Rough figures, taken from calculations and perturbed at random.

The predicted complex binding energy (neutral defects, positive means attraction) for the Hf–vacancy complex (Hf$_{\mathrm{Si}}$–V$_{\mathrm{O}}$) in α-quartz SiO$_{2}$ (P3$_{2}$21, No. 154), using approximate DFT-HSE06, is about -0.54 eV.
Note on N on Te's site next to interstitial H in ZnTe (F-43m): complex binding energy (neutral defects, positive means attraction) with approximate DFT-HSE06 is 3.95 eV.
Turning to C on Si's site next to a vacancy of Si in 3C-SiC (F-43m) (remark: C_Si–v_Si can rearrange into a lower defect; v_Si can rearrange into a lower defect), the approximate DFT-HSE06 complex binding energy (neutral defects, positive means attraction) amounts to about 0.4 eV.
According to approximate DFT-HSE06, the complex binding energy (neutral defects, positive means attraction) for the Ga–H complex (Ga$_{\mathrm{Sb}}$–H$_{\mathrm{i}}$) in zincblende GaSb (F$\bar{4}$3m, No. 216) (remark: Ga_Sb(0) may not be converged) equals 2.1 eV.
In this work, the complex binding energy (neutral defects, positive means attraction) for the In–Si complex (In$_{\mathrm{Hf}}$–Si$_{\mathrm{Hf}}$) in baddeleyite-type HfO$_{2}$ at the approximate DFT-HSE06 level is 1.25 eV.
Based on approximate DFT-HSE06, the complex binding energy (neutral defects, positive means attraction) for B on C's site next to Be on Si's site in 4H-SiC (P63mc) (remark: B_C–Be_Si can rearrange into a lower defect) is estimated at about 1.92 eV.
The complex binding energy (neutral defects, positive means attraction) for the Mg–Ti complex (Mg$_{\mathrm{Hf}}$–Ti$_{\mathrm{Hf}}$) in monoclinic ordered Hf$_{0.5}$Zr$_{0.5}$O$_{2}$ (Pc, No. 7, compositionally ordered alloy) (remark: the host may rearrange around Mg_Hf(0)), according to approximate DFT-HSE06, is 0.35 eV.
The value we adopt for the approximate DFT-HSE06 complex binding energy (neutral defects, positive means attraction) of an arsenic–gallium divacancy (V$_{\mathrm{As}}$–V$_{\mathrm{Ga}}$) in CuAu-type In$_{0.5}$Ga$_{0.5}$As (compositionally ordered alloy) (remark: v_Ga can rearrange into a lower defect) is about 3.0 eV.
At the approximate DFT-HSE06 level, the complex binding energy (neutral defects, positive means attraction) for the P–vacancy complex (P$_{\mathrm{Si}}$–V$_{\mathrm{Si}}$) in 3C-SiC (F$\bar{4}$3m, No. 216) (remark: P_Si–v_Si can rearrange into a lower defect; v_Si can rearrange into a lower defect) is 1.1 eV.
The complex binding energy (neutral defects, positive means attraction) obtained with approximate DFT-HSE06 for the Si–H complex (Si$_{\mathrm{Ga}}$–H$_{\mathrm{i}}$) in β-Ga$_{2}$O$_{3}$ is 0.03 eV.
Entry for the Na–Ti complex (Na$_{\mathrm{Mg}}$–Ti$_{\mathrm{Mg}}$) in rocksalt MgO: approximate DFT-HSE06 complex binding energy (neutral defects, positive means attraction) = 4.80 eV.
The approximate DFT-HSE06 complex binding energy (neutral defects, positive means attraction) for the vacancy–H complex (V$_{\mathrm{Se}}$–H$_{\mathrm{i}}$) in 2H-WSe$_{2}$ is about 1.87 eV.
